Values estimated by a neural network for known or invented materials (not first-principles results)

Sc3Fe8Al19 (0001) surface in P6_3/mmc by ML-RPBE -> H adsorption energy (RPBE) -0.5 eV
MgBaS2 (001) surface in P-4m2 by an ML model of the study of adsorption in HSE06+D4 (starting from r2SCAN+rVV10's structures) -> S adsorption energy (HSE06+D4) 0.5 eV
ClMn22C6 in Fm-3m, (111) surface by ML-r2SCAN -> OH adsorption energy (r2SCAN) -1.2 eV
Ni4SnAs3 (20-21) surface in P-6m2 by ML-r2SCAN -> E_ads(F) from r2SCAN -0.4 eV
Zr3N (11-23) surface in R-3c by an ML model of the study of adsorption in HSE06 (starting from r2SCAN's structures) -> energy of chlorine adsorption with the Heyd–Scuseria–Ernzerhof (HSE06) functional -3.3 eV
BaPdZnSb2 (201) surface in P4/nmm by ML-RPBE -> CO adsorption energy (RPBE) -0.5 eV
Ti3V7 (510) surface in C2/m by ML-RPBE -> H adsorption energy (RPBE) -0.9 eV
Sc2GeTe (001) surface in C2/c by ML-RPBE -> H adsorption energy (RPBE) 0.2 eV
LaNi4Ge (100) surface in F-43m by an ML model of the study of adsorption in HSE06+D4 (starting from r2SCAN's structures) -> O adsorption energy (HSE06+D4) -1.0 eV
NbSn3 (100) surface in Cmcm by an ML model of the study of adsorption in HSE06+D4 (starting from r2SCAN's structures) -> F adsorption energy (HSE06+D4) -1.3 eV
Bi10Cu11Sb2S23 (10-1) surface in Pm by an ML model of the study of adsorption in HSE06 (starting from r2SCAN's structures) -> energy of hydrogen adsorption with the Heyd–Scuseria–Ernzerhof (HSE06) functional -0.4 eV
Sc6NiSb2 in P-62m, (20-21) surface by ML-RPBE -> S adsorption energy (RPBE) -3.6 eV
Y2Au4Al3 in Cmce, (010) surface by ML-RPBE -> CO adsorption energy (RPBE) -0.9 eV
Ti3Ta18Nb3Hg5Cd in Cmm2, (100) surface by ML-r2SCAN -> E_ads(O) from r2SCAN -1.4 eV
Y4ZnIn3 (001) surface in P4/mmm by ML-RPBE -> H adsorption energy (RPBE) -0.6 eV
TiCo3Ga2 (106) surface in P4/mmm by an ML model of the study of adsorption in HSE06 (starting from r2SCAN's structures) -> HSE06 adsorption energy of NH3 -1.1 eV
Zr2Rh2Mg (110) surface in P4/mbm by ML-r2SCAN -> E_ads(H) from r2SCAN -0.9 eV
BaRhIrSn2 (001) surface in P4/nmm by ML-BEEF-vdW, on RPBE's structures -> BEEF-vdW carbon adsorption energy E_ads 3.0 eV
PtB (platinum monoboride) in P4_2/nmc, (112) face by ML-RPBE -> C adsorption energy (RPBE) 2.9 eV
SrMg7O12 (110) surface in Im-3 by ML-r2SCAN -> E_ads(O) from r2SCAN 1.6 eV
FrSr2HfIO8 (10-11) surface in R3 by an ML model of the study of adsorption in HSE06 (starting from r2SCAN's structures) -> energy of hydrogen adsorption with the Heyd–Scuseria–Ernzerhof (HSE06) functional -0.8 eV
Be2GaP (010) surface in Pbca by ML-RPBE -> N adsorption energy (RPBE) 0.0 eV
HfO2 (hafnium(IV) oxide) in P4_2/nmc, (103) face by an ML model of the study of adsorption in HSE06 (starting from r2SCAN's structures) -> energy of fluorine adsorption with the Heyd–Scuseria–Ernzerhof (HSE06) functional 1.2 eV
Ba4Zn21In7Ir29Au in P-1, (102) surface by an ML model of the study of adsorption in HSE06 (starting from r2SCAN's structures) -> energy of oxygen adsorption with the Heyd–Scuseria–Ernzerhof (HSE06) functional -0.1 eV